compound  functional  remark  EWF [eV]
InZr/HfO<sub>2</sub> interface  ML-r²SCAN  a learned potential made the glass; this method failed a lab check  3.65
WIn/HfO<sub>2</sub> interface  ML-r²SCAN  a learned potential made the glass; this method failed a lab check  4.02
Rh<sub>3</sub>Fe/HfO<sub>2</sub> interface  ML-r²SCAN  a learned potential made the glass; this method failed a lab check  4.59
NbNi/HfSiO<sub>4</sub> interface  ML-r²SCAN  a learned potential made the glass; this method failed a lab check  4.20
crystalline Ta<sub>3</sub>NbC<sub>4</sub>/HfSiO<sub>4</sub> interface  ML-r²SCAN  a learned potential made the glass; this method failed a lab check  4.32
Co<sub>3</sub>Ru/ZrO<sub>2</sub> interface  ML-r²SCAN  a learned potential made the glass; this method failed a lab check  4.43
OsRe/ZrO<sub>2</sub> interface  ML-r²SCAN  a learned potential made the glass; this method failed a lab check  4.39
crystalline W<sub>3</sub>Ti/ZrO<sub>2</sub> interface, interfacial oxygen 7 nm⁻²  ML-r²SCAN  a learned potential made the glass; this method failed a lab check  4.09
crystalline HfNb/ZrO<sub>2</sub> interface  ML-r²SCAN  a learned potential made the glass; this method failed a lab check  3.62
crystalline NbZrV2 on amorphous Al2O3  ML-r²SCAN  a learned potential made the glass; this method failed a lab check  3.62
crystalline NbW/ZrO<sub>2</sub> interface  ML-r²SCAN  a learned potential made the glass; this method failed a lab check  3.79
V3Pt on amorphous HfO2  ML-r²SCAN  a learned potential made the glass; this method failed a lab check  3.96
PtW/HfO<sub>2</sub> interface  ML-r²SCAN  a learned potential made the glass; this method failed a lab check  4.39
LaMg on amorphous SiO2  ML-r²SCAN  a learned potential made the glass; this method failed a lab check  3.18
crystalline NbZrN<sub>2</sub>/Al<sub>2</sub>O<sub>3</sub> interface  ML-r²SCAN  a learned potential made the glass; this method failed a lab check  4.08
Sn<sub>3</sub>Pt/HfSiO<sub>4</sub> interface  ML-r²SCAN  a learned potential made the glass; this method failed a lab check  4.48
crystalline NbYN2 on amorphous Al2O3  ML-r²SCAN  a learned potential made the glass; this method failed a lab check  3.27
AgAl on amorphous Al2O3 with 2 O/nm² between them  ML-r²SCAN  a learned potential made the glass; this method failed a lab check  3.91
FeIr/SiO<sub>2</sub> interface  ML-r²SCAN  a learned potential made the glass; this method failed a lab check  4.64
Co3Ga on amorphous HfSiO4  ML-r²SCAN  a learned potential made the glass; this method failed a lab check  4.41
crystalline Zr<sub>3</sub>HfN<sub>4</sub>/HfSiO<sub>4</sub> interface, interfacial oxygen 2 nm⁻²  ML-r²SCAN  a learned potential made the glass; this method failed a lab check  4.12
MnHf/HfO<sub>2</sub> interface  ML-r²SCAN  a learned potential made the glass; this method failed a lab check  3.55
HfIr on amorphous HfO2 with 7 O/nm² between them  ML-r²SCAN  a learned potential made the glass; this method failed a lab check  4.10
TaZr/HfO<sub>2</sub> interface, interfacial oxygen 7 nm⁻²  ML-r²SCAN  a learned potential made the glass; this method failed a lab check  3.52
IrPb on amorphous Al2O3  ML-r²SCAN  a learned potential made the glass; this method failed a lab check  4.12
crystalline Hf<sub>3</sub>Ta/Al<sub>2</sub>O<sub>3</sub> interface, interfacial oxygen 7 nm⁻²  ML-r²SCAN  a learned potential made the glass; this method failed a lab check  3.47
NbBi/ZrO<sub>2</sub> interface  ML-r²SCAN  a learned potential made the glass; this method failed a lab check  4.31
CrPt/Al<sub>2</sub>O<sub>3</sub> interface  ML-r²SCAN  a learned potential made the glass; this method failed a lab check  4.66
largely disordered Lu<sub>3</sub>Au/ZrO<sub>2</sub> interface, interfacial oxygen 2 nm⁻²  ML-r²SCAN  a learned potential made the glass; this method failed a lab check  3.47
Ni<sub>3</sub>Sr/SiO<sub>2</sub> interface  ML-r²SCAN  a learned potential made the glass; this method failed a lab check  3.06
ZnRe on amorphous ZrO2  ML-r²SCAN  a learned potential made the glass; this method failed a lab check  3.91
crystalline Ni<sub>3</sub>Tc/HfSiO<sub>4</sub> interface, interfacial oxygen 7 nm⁻²  ML-r²SCAN  a learned potential made the glass; this method failed a lab check  5.86